{"compound": "orthorhombic Ba2ZnS3(210) slab", "space_group": "Pnma, orthorhombic", "system": "from the bulk band edges", "method": "ML-HSE06", "E_vac − E_VBM [eV]": 5.00}